Rough figures, taken from calculations and perturbed at random.

Note that the approximate DFT-r2SCAN grain boundary segregation energy for the lowest-energy site for the Au host with O solute at T = 550 K is about -0.39 eV.
As for the W host with Be solute at T = 800 K, the grain boundary segregation energy for the lowest-energy site with approximate DFT-r2SCAN comes out at -2.5 eV.
Method: approximate DFT-r2SCAN; property: grain boundary segregation energy for the lowest-energy site; structure: the Ti host with S solute at T = 600 K; value: -1.0 eV.
The approximate DFT-r2SCAN functional places the grain boundary segregation energy for the lowest-energy site for the Ir host with Ba solute at T = 750 K at about -3.84 eV.
The value we adopt for the approximate DFT-r2SCAN grain boundary segregation energy for the lowest-energy site of the Ta host with La solute at T = 650 K is -1.6 eV.
Going by approximate DFT-r2SCAN, the grain boundary segregation energy for the lowest-energy site for the Ni host with Sb solute at T = 600 K should be -1.0 eV.
The approximate DFT-r2SCAN prediction for the grain boundary segregation energy for the lowest-energy site of the W host with Ag solute at T = 800 K is -1.72 eV.
The approximate DFT-r2SCAN prediction for the grain boundary segregation energy for the lowest-energy site of the W host with Hg solute at T = 750 K is about -2.25 eV.
Using approximate DFT-r2SCAN, we find that the grain boundary segregation energy for the lowest-energy site for the Cu host with N solute at T = 500 K is -0.9 eV.
In approximate DFT-r2SCAN, the grain boundary segregation energy for the lowest-energy site associated with the Ti host with La solute at T = 900 K is about -0.68 eV.
In the approximate DFT-r2SCAN description of the Co host with Pt solute at T = 900 K, the grain boundary segregation energy for the lowest-energy site is about -0.64 eV.
Note that the approximate DFT-r2SCAN grain boundary segregation energy for the lowest-energy site for the Au host with Re solute at T = 400 K is -0.18 eV.
Question: For In in Al at 700 K, what is the grain boundary segregation energy for the lowest-energy site in approximate DFT-r2SCAN? Answer: -0.6 eV.
In this work, the grain boundary segregation energy for the lowest-energy site for Sc in Pd at 900 K at the approximate DFT-r2SCAN level is -0.07 eV.
